- monoclinic FeCo2ZnC in C2/m, neutral cobalt vacancy (V_{Co}): ML-DFT-r2SCAN change in total cell magnetization due to one vacancy 1.257 Bohr magnetons
- Mg11As4Te5 in C2/m, neutral Te vacancy: ML-DFT-r2SCAN change in total cell magnetization due to one vacancy 0.001 Bohr magnetons
- Li3ScPd3S4 in P-43m, neutral S vacancy: ML-DFT-r2SCAN change in total cell magnetization due to one vacancy 0.001 Bohr magnetons
- rhombohedral La2RhZn in R3m, neutral zinc vacancy (V_{Zn}): ML-DFT-r2SCAN change in total cell magnetization due to one vacancy 0.005 Bohr magnetons
- hexagonal Cr2(SO3)3 in P63/m, neutral sulfur vacancy (V_{S}): ML-DFT-r2SCAN change in total cell magnetization due to one vacancy 0.137 Bohr magnetons
- orthorhombic Ba6GeHfN2 in Pmn21, neutral nitrogen vacancy (V_{N}): ML-DFT-r2SCAN change in total cell magnetization due to one vacancy 0.009 Bohr magnetons
- Ni5SnTe2 in I4/mmm, neutral Sn vacancy: ML-r²SCAN+rVV10 change in total cell magnetization due to one vacancy 0.009 Bohr magnetons
- cubic Sc4Pd3Al in Im-3m, neutral palladium vacancy (V_{Pd}): ML-DFT-r2SCAN change in total cell magnetization due to one vacancy 0.001 Bohr magnetons